Surrogate-model predictions

| formula | symmetry | case | method | migration barrier [eV] |
|---|---|---|---|---|
| SiC | P6_3mc | diffusion of Si-site N via Si vacancies, 4H, triply positive | ML-r²SCAN | 6.53 |
| ZrO2 | P21/c | Al migration by the vacancy mechanism, monoclinic, on Zr's site, paired with a vacancy of Zr, charge -5 | ML-r²SCAN | 2.22 |